# Properties predicted by machine learning for materials that may not exist (not simulated directly)

1. K3Na2GaBr6 (C2/m, monoclinic), (2 0 -1) surface plane: ML-r2SCAN+rVV10 surface energy 0.25 J/m²
2. Ni3B on CdZnTe2(001): ML-r2SCAN with HSE06 band edges (remark: this method failed a lab check) electron barrier 0.80 eV
3. LiSb3O8 (P21/c): ML-r²SCAN mean electron effective mass 0.33 electron masses
4. HfTa3CoOs3Sb4 (R3m, rhombohedral): ML-HSE06 estimated band gap 1.34 eV
5. Na2HgCuCl8 (P-1, triclinic): ML-r²SCAN estimated band gap 0.70 eV
6. Ti6Fe5In2 (Cmmm, orthorhombic): ML-r²SCAN plasma frequency 2.92 eV
7. V2O4(SO4) (Pnma, orthorhombic): ML-r2SCAN+rVV10 mean electron effective mass 2.41 electron masses
8. junction between β-(InxGa1−x)2O3 (x = 0.25) and β-Al0.5In0.25Ga1.25O3, pseudomorphic on β-Ga2O3(010): an ML model of a dielectric-dependent hybrid + SOC (remark: this method failed a lab check) hole barrier from the first layer into the second -0.05 eV
9. LiInSn7Hg7Se16 (Imm2, orthorhombic), point defect Va_Sn×, at the Sn-rich extreme: ML-r²SCAN formation energy 0.82 eV
10. Ba4P2O (C2/c, monoclinic), (1 0 -1) surface plane: ML-r2SCAN+rVV10 surface energy 0.56 J/m²
11. Ba2Sr2Ca2SnGeTe8 (P-1, triclinic): ML-r2SCAN+rVV10 (remark: without LO-TO splitting) highest zone-center phonon frequency 179 cm⁻¹
12. germanium-antimony-tellurium glass (25 at.% Ge, 27 at.% Sb and 48 at.% Te): ML-HSE06 (remark: a learned potential made the glass) estimated gap without tail states 1.18 eV